Estimated by a model fitted to DFT

HgPo(100) (Fm-3m)/ScTaO4(010) (P2/c)
functional: ML-r2SCAN+rVV10
remark: this method failed a lab check: work of separation
work of separation W_sep: 0.44 J m⁻²

Ta2N(0001) (P-31m)/CdF2(111) (Fm-3m)
functional: ML-r2SCAN+rVV10
remark: this method failed a lab check: work of separation
work of separation W_sep: 2.43 J m⁻²

P4/mmm BaNb4O6(100) on P4/nmm LaCuOSe(100)
functional: ML-r2SCAN+rVV10
remark: this method failed a lab check: work of separation
work of separation W_sep: 1.73 J m⁻²

BaHI(001) (P4/nmm)/SrZnO2(101) (Pnma)
functional: ML-r2SCAN+rVV10
work of separation W_sep: 0.28 J m⁻²

F-43m CuBr(110) on Fd-3m La2Hf2O7(110)
functional: ML-r2SCAN+rVV10
work of separation W_sep: 0.48 J m⁻²

Cmcm Sr2Ta2O7(010) on P-4m2 InGaP2(100) [zincblende (110)]
functional: ML-r2SCAN+rVV10
work of separation W_sep: 0.87 J m⁻²

Im-3m W(100) on I-42d CdSiAs2(110)
functional: ML-r2SCAN+rVV10
remark: this method failed a lab check: work of separation
work of separation W_sep: 3.35 J m⁻²

TiIr3(110) (Pm-3m)/CaF2(111) (Fm-3m)
functional: ML-r2SCAN+rVV10
remark: this method failed a lab check: work of separation
work of separation W_sep: 0.71 J m⁻²

Cmc21 Ca3Ti2O7(110) on I41/a CaWO4(001)
functional: ML-r2SCAN+rVV10
work of separation W_sep: 0.99 J m⁻²

LuNiSb(110) (F-43m)/LaP(100) (Fm-3m)
functional: ML-r2SCAN+rVV10
work of separation W_sep: 1.32 J m⁻²

Pm-3m CsCl(110) on Fm-3m Rb2O(111)
functional: ML-r2SCAN+rVV10
work of separation W_sep: 0.25 J m⁻²

Ni3C(01-12) (R-3c)/CaCrO4(110) (I41/amd)
functional: ML-r2SCAN+rVV10
remark: this method failed a lab check: work of separation
work of separation W_sep: 1.27 J m⁻²

BeS(100) (F-43m)/OsSi(110) (P213)
functional: ML-r2SCAN+rVV10
work of separation W_sep: 1.48 J m⁻²

Mg(10-10) (P63/mmc)/LaRu2(111) (Fd-3m)
functional: ML-r2SCAN+rVV10
work of separation W_sep: 2.07 J m⁻²

Ru7B3(0001) (P63mc)/Y3TaO7(110) (C2221)
functional: ML-r2SCAN+rVV10
remark: this method failed a lab check: work of separation
work of separation W_sep: 2.35 J m⁻²

LaCuO3(11-20) (R-3c)/AlB2(0001) (P6/mmm)
functional: ML-r2SCAN+rVV10
work of separation W_sep: 5.49 J m⁻²

Fe4N(100) (Pm-3m)/ZrS3(001) (P21/m)
functional: ML-r2SCAN+rVV10
remark: this method failed a lab check: work of separation
work of separation W_sep: 3.02 J m⁻²

Pd(001) on WB(110) (α-MoB structure)
functional: ML-r2SCAN+rVV10
remark: this method has passed no lab check, and failed one on pairs that react
work of separation W_sep: 4.14 J m⁻²

Fd-3m SrPd2(110) on Fm-3m YP(100)
functional: ML-r2SCAN+rVV10
work of separation W_sep: 1.93 J m⁻²

Cmcm TaB(111) on P63/mmc Zr2InN(0001)
functional: ML-r2SCAN+rVV10
work of separation W_sep: 4.72 J m⁻²

R-3m As(0001) on R-3m PtCoO2(0001)
functional: ML-r2SCAN+rVV10
work of separation W_sep: 3.53 J m⁻²

NdCd(110) (Pm-3m)/Ge2ON2(110) (Cmc21)
functional: ML-r2SCAN+rVV10
remark: this method failed a lab check: work of separation
work of separation W_sep: 2.54 J m⁻²

Er(10-10) (P63/mmc)/FeP2(101) (Pnnm)
functional: ML-r2SCAN+rVV10
remark: this method failed a lab check: work of separation
work of separation W_sep: 3.78 J m⁻²

PtCoO2(0001) (R-3m)/InN(0001)A (P63mc)
functional: ML-r2SCAN+rVV10
remark: this method failed a lab check: work of separation
work of separation W_sep: 3.88 J m⁻²

Zr2InN(0001) (P63/mmc)/Ni(110) (Fm-3m)
functional: ML-r2SCAN+rVV10
work of separation W_sep: 4.78 J m⁻²

Cu3Ge(001) (Pmmn)/NiS(11-20) (R3m)
functional: ML-r2SCAN+rVV10
work of separation W_sep: 1.61 J m⁻²

Ta2Se3(10-1) (P21/m)/CuGaSe2(101) (I-42d)
functional: ML-r2SCAN+rVV10
remark: this method failed a lab check: work of separation
work of separation W_sep: 0.34 J m⁻²

Hf5Si3(0001) (P63/mcm)/LaNi2(111) (Fd-3m)
functional: ML-r2SCAN+rVV10
work of separation W_sep: 3.39 J m⁻²

Pnma BaCu2S2(100) on R-3m GaGeTe(0001)
functional: ML-r2SCAN+rVV10
work of separation W_sep: 0.56 J m⁻²

P63/mmc Ti2GaN(0001) on R-3m Bi2Se3(0001)
functional: ML-r2SCAN+rVV10
remark: this method failed a lab check: work of separation
work of separation W_sep: 2.94 J m⁻²

ZrGe(110) (Pnma)/Ba3SnO(100) (Pm-3m)
functional: ML-r2SCAN+rVV10
work of separation W_sep: 1.64 J m⁻²

Nb4AlC3(0001) (P63/mmc)/CdTe(111)B (F-43m)
functional: ML-r2SCAN+rVV10
remark: this method failed a lab check: work of separation
work of separation W_sep: 2.59 J m⁻²